ML-DD-RSH-CAM gives titanium replacing tantalum (TiTa) in InTa3N6 [Ibca] (remark: further charges may be stable) a charge-state transition level (0/-1) referenced to the VBM of 0.12 eV.
ML-HSE06 with spin–orbit coupling gives In0.125Al0.875N/In0.125Al0.5Ga0.375N on a (0001) GaN substrate (remark: this method failed a lab check) a hole barrier from In0.125Al0.875N into In0.125Al0.5Ga0.375N of -0.27 eV.
ML-r2SCAN+rVV10 predicts that a (21-31)-oriented LaCu3Te3 surface [R-3] has a surface energy per unit area of 0.46 J/m^2.
ML-r2SCAN+rVV10 gives Dy6FeP2 [P-62m] a compression modulus of 71 GPa.
ML-RPBE gives a (100)-oriented In15Ag3SnTe13Pd surface [C2] an adsorption energy of CH3 calculated with the RPBE functional of 0.89 eV.
ML-r2SCAN+rVV10 with HSE06 band edges gives orthorhombic PtGeSe(010) grown on SiC(100) [F-43m] a hole barrier from PtGeSe into SiC of 1.23 eV.
ML-r²SCAN gives Fe6AgPt5 [Immm] a plasma frequency ωp of 5.84 eV.
ML-r2SCAN+rVV10 gives BaSi2S5 [Fd-3m] a modulus of rigidity of 16.5 GPa.
ML-r²SCAN predicts that CsK2Ga3Te6 [P-3] has a modulus of rigidity of 8.6 GPa.
ML-r2SCAN+rVV10 predicts that Mg2TaN2 [P6_3/mmc] has a plasma frequency ωp of 3.80 eV.
ML-r²SCAN gives MnH9C14O7 [I4/mmm] an estimated band gap of 2.20 eV.
ML-HSE gives CdTi3O7 [Cc] an electronic contribution to the dielectric constant of 5.25.
ML-r2SCAN+rVV10 predicts that amorphous As5Te42S53 (remark: a learned potential made the glass) has a per-atom formation energy of 0.12 eV/atom.
ML-r2SCAN+rVV10 gives monolayer PbI2 on Mo(100) an unrelaxed work of adhesion of 2.60 J/m^2.
ML-r²SCAN predicts that a dilute solid solution of hafnium in body-centered cubic Ta has a solution energy relative to the elemental solute of 0.50 eV.
ML-HSE predicts that Li on Zn's site in BiZnPO [P4/nmm] (remark: further charges may be stable) has a charge-state transition level (0/-1) referenced to the VBM of 0.00 eV.